Y3PtZnAuIn3 (P-6); ML-r2SCAN; Poisson's ratio 0.281
RuRhGaSn (F-43m, No. 216); ML-r2SCAN; Poisson's ratio 0.364
Zn4Ta2O9 (C2/c); ML-r2SCAN; Poisson's ratio 0.342
Mg₃Ge₂ (P-4m2, No. 115); ML-r2SCAN; Poisson's ratio 0.281
NbZrVPt (P4mm); ML-r2SCAN; Poisson's ratio 0.360
La₃Al₂InW₂SeO₁₈ (P-31c, No. 163); ML-r2SCAN; Poisson's ratio 0.332
HfTa₅Tl₄ (C2/m, No. 12); ML-r2SCAN; Poisson's ratio 0.345
CuBaBS₃ (Pnma, No. 62); ML-r2SCAN; Poisson's ratio 0.307
YNiPd₅ (P4/mmm, No. 123); ML-r2SCAN; Poisson's ratio 0.342
CoZrF6 (R-3); ML-r²SCAN+U; Poisson's ratio 0.115
Cu3Ru2Au7 (R-3m); ML-r2SCAN; Poisson's ratio 0.389
EuPt₄Ge₄ (P6₃/mmc, No. 194); ML-r2SCAN; Poisson's ratio 0.387
LuBi₁₆Sc₁₅O₄₈ (R3, No. 146); ML-r2SCAN; Poisson's ratio 0.268
TbCuB₅O₁₀ (Ibam, No. 72); ML-r2SCAN; Poisson's ratio 0.306
BaLa₂Sn₆Ru₆C₂N (Fm-3m, No. 225); ML-r2SCAN; Poisson's ratio 0.281
CuCr₄TeS₈ (F-43m, No. 216); ML-r2SCAN; Poisson's ratio 0.326
Mg₃Zn₇ (Im-3m, No. 229); ML-r2SCAN; Poisson's ratio 0.351
Li₄Sr (P6₃/mmc, No. 194); ML-r2SCAN; Poisson's ratio 0.311
C₈H₁₀I₂MnN₄O₂ (C2/c, No. 15); ML-r²SCAN+rVV10; Poisson's ratio 0.329
Sr₄BiO₆ (R-3c, No. 167); ML-r2SCAN; Poisson's ratio 0.294
Zr₄Zn (Cmcm, No. 63); ML-r2SCAN; Poisson's ratio 0.337
C₂₀H₁₂Mg₃Cu₂O₁₂ (P-1, No. 2); ML-r²SCAN+rVV10; Poisson's ratio 0.292
Ag₂BaSnSe₄ (I-42m, No. 121); ML-r²SCAN+rVV10; Poisson's ratio 0.339
Ca₂InNbO₆ (C2/m, No. 12); ML-r2SCAN; Poisson's ratio 0.299